{"formula": "U3Ga2Ni22Bi6Sb2", "sg": "I-4", "xc": "ML-r2SCAN meta-GGA", "smallest principal plasma frequency [eV]": 1.10}
{"formula": "palladium germanide Pd13Ge5", "sg": "C2/m", "xc": "ML-r2SCAN meta-GGA", "smallest principal plasma frequency [eV]": 2.79}
{"formula": "intermetallic SrLaNi2Sc2", "sg": "P-3m1", "xc": "ML-r2SCAN meta-GGA", "smallest principal plasma frequency [eV]": 1.99}
{"formula": "HfNiBMg", "sg": "P4/nmm", "xc": "ML-r2SCAN meta-GGA", "smallest principal plasma frequency [eV]": 3.12}
{"formula": "intermetallic ZrNbMn2", "sg": "P4/mmm", "xc": "ML-r2SCAN meta-GGA", "smallest principal plasma frequency [eV]": 4.27}
{"formula": "intermetallic YCuZn", "sg": "Pnma", "xc": "ML-r2SCAN meta-GGA", "smallest principal plasma frequency [eV]": 3.20}
{"formula": "Ac8Si3AsTe3", "sg": "R-3m", "xc": "ML-r2SCAN+rVV10", "smallest principal plasma frequency [eV]": 1.80}
{"formula": "rhodium palladium germanide RhPdGe", "sg": "P63/mmc", "xc": "ML-r2SCAN+rVV10", "smallest principal plasma frequency [eV]": 3.70}
{"formula": "Y2NiRhGa4", "sg": "Amm2", "xc": "ML-r2SCAN meta-GGA", "smallest principal plasma frequency [eV]": 3.41}
{"formula": "Pd4In3Al3Sr3Ba3", "sg": "P4mm", "xc": "ML-r2SCAN meta-GGA", "smallest principal plasma frequency [eV]": 1.48}
{"formula": "Ca5PdAl2", "sg": "I4/mcm", "xc": "ML-r2SCAN meta-GGA", "smallest principal plasma frequency [eV]": 2.33}
{"formula": "yttrium gadolinium phosphide YGdP", "sg": "I4/mmm", "xc": "ML-r2SCAN meta-GGA", "smallest principal plasma frequency [eV]": 1.95}
{"formula": "U2YDySi2O5", "sg": "Cmmm", "xc": "ML-r2SCAN+rVV10", "smallest principal plasma frequency [eV]": 0.24}
{"formula": "intermetallic MoNiAg", "sg": "Imm2", "xc": "ML-r2SCAN meta-GGA", "smallest principal plasma frequency [eV]": 3.89}
{"formula": "intermetallic BaSn2Bi", "sg": "P4/mmm", "xc": "ML-r2SCAN meta-GGA", "smallest principal plasma frequency [eV]": 5.75}
{"formula": "intermetallic MgAg5Au2", "sg": "Immm", "xc": "ML-r2SCAN meta-GGA", "smallest principal plasma frequency [eV]": 6.83}
{"formula": "intermetallic TaRhMnPt", "sg": "Pmmm", "xc": "ML-r2SCAN meta-GGA", "smallest principal plasma frequency [eV]": 4.23}
{"formula": "intermetallic Ta2NbPt", "sg": "Cmmm", "xc": "ML-r2SCAN meta-GGA", "smallest principal plasma frequency [eV]": 4.54}
{"formula": "intermetallic ZrInBi9Au6", "sg": "Pmm2", "xc": "ML-r2SCAN meta-GGA", "smallest principal plasma frequency [eV]": 2.98}
{"formula": "intermetallic Pd4Zn2SrSn", "sg": "P4/mmm", "xc": "ML-r2SCAN meta-GGA", "smallest principal plasma frequency [eV]": 4.49}
{"formula": "intermetallic Rh5CuZn6", "sg": "Immm", "xc": "ML-r2SCAN meta-GGA", "smallest principal plasma frequency [eV]": 4.69}
{"formula": "Co2SrSbN", "sg": "Cmcm", "xc": "ML-r2SCAN meta-GGA", "smallest principal plasma frequency [eV]": 0.96}
{"formula": "intermetallic FeRh2Pt6", "sg": "Fmmm", "xc": "ML-r2SCAN meta-GGA", "smallest principal plasma frequency [eV]": 5.34}
{"formula": "intermetallic MgNiAl3", "sg": "Pnma", "xc": "ML-r2SCAN meta-GGA", "smallest principal plasma frequency [eV]": 3.42}
{"formula": "Ta3Ag2SeS6", "sg": "Amm2", "xc": "ML-r2SCAN meta-GGA", "smallest principal plasma frequency [eV]": 1.36}
{"formula": "intermetallic Rh4Ir3", "sg": "I4/mmm", "xc": "ML-r2SCAN meta-GGA", "smallest principal plasma frequency [eV]": 7.69}
{"formula": "La3Mg4Zn5Sb3", "sg": "I4/mmm", "xc": "ML-r2SCAN meta-GGA", "smallest principal plasma frequency [eV]": 1.66}
{"formula": "calcium rhodium silicide Ca2RhSi3", "sg": "P6/mmm", "xc": "ML-r2SCAN meta-GGA", "smallest principal plasma frequency [eV]": 2.44}
{"formula": "MnSi6Al", "sg": "I4/mmm", "xc": "ML-r2SCAN meta-GGA", "smallest principal plasma frequency [eV]": 1.96}
{"formula": "intermetallic CuNiZn", "sg": "Pnma", "xc": "ML-r2SCAN meta-GGA", "smallest principal plasma frequency [eV]": 5.10}
{"formula": "intermetallic SrYAgZn2", "sg": "Imm2", "xc": "ML-r2SCAN meta-GGA", "smallest principal plasma frequency [eV]": 2.99}
{"formula": "intermetallic Sc2Ga13", "sg": "P-1", "xc": "ML-r2SCAN meta-GGA", "smallest principal plasma frequency [eV]": 3.95}